# Output of a DFT surrogate for real and hypothetical materials

## strontium azide (Sr(N3)2) in Fddd
ML-r2SCAN meta-GGA results
vibrational free energy (1000 K): -189 meV/atom

## Ca3CdRu2O9 in P-3m1
ML-r2SCAN meta-GGA results
distance to the next conduction band of its spin: 0.02 eV

## Y3Pd2Ga9 in Immm
ML-r2SCAN meta-GGA results
mean interband ε2 from 800 to 2500 nm: 36.4

## CePt2Ga2 in I4/mmm
ML-r2SCAN meta-GGA results
mean interband ε2 from 800 to 2500 nm: 40.7

## K3Rb9Y4As8 in C2221
ML-r2SCAN+rVV10 results
hole density of states mass: 4.0 m_e

## MoRh2B4 in Immm
ML-r2SCAN meta-GGA results
reflectance (633 nm): 54.8 %

## Sc3TaMnSi3W4 in P4/mmm
ML-r2SCAN meta-GGA results
cohesive energy: 6.19 eV/atom

## Y3Rh3Ga8 in Immm
ML-r2SCAN meta-GGA results
lowest plasmon: 14.8 eV